Source of all values: a machine-learned model estimating the named method's output, not calculations or measurements. Some random noise has been added.

The predicted binding energy (separated minus paired, all defects neutral) for the Co_i defect directly beside the Ag interstitial in SiGe, ordered as zinc blende (the real alloy is random), using ML-HSE06, is about 1.34 eV.
In ML-HSE06, the total complex binding energy (summed formation energies of the neutral constituents minus that of the neutral cluster) associated with the In3SbV cluster in silicon is 6.35 eV.
With the ML-HSE06 functional, the pair binding energy (neutral charge states, negative if unbound) for a complex of one Li atom in place of a host Ge atom and an extra N atom between lattice sites at nearest-neighbour separation in Ge (Fd-3m) works out to 1.9 eV.
Result for SiGe (F-43m) with one C atom in an interstitial position sitting right next to substitutional Mn on the Ge site, ML-HSE06 level, binding energy (neutral pair relative to its separate neutral parts, positive if bound): 2.4 eV.
The ML-HSE06 prediction for the pairwise binding energy of germanium containing an extra Ag atom between lattice sites and the Ti_i defect as nearest neighbours (remark: all defects neutral) is 0.9 eV.
For interstitial Pt bound to the Be4V complex in germanium (remark: all defects neutral), ML-HSE06 gives the incremental interstitial binding energy as about 3.9 eV.
Here the defect-pair binding energy for one C atom in an interstitial position adjacent to an extra B atom between lattice sites in SiGe, ordered as zinc blende (the real alloy is random) (remark: all defects neutral) is given by ML-HSE06 as 2.59 eV.
